Estimates for ideal, clean interfaces

- F-43m YNiSb(110) on Pa-3 MgSe2(100): estimated r2SCAN+rVV10 work of separation 1.56 J/m2
- Y3Ge5 (001)/PdHg (101) stack: estimated r2SCAN+rVV10 work of separation 1.98 J/m2
- Cu3VSe4 (110)/orthorhombic BaTiO3 (010) stack: estimated r2SCAN+rVV10 work of separation 0.82 J/m2
- P4/mbm Ta3B2(110) on P-6m2 MoC(11-20): estimated r2SCAN+rVV10 work of separation 4.89 J/m2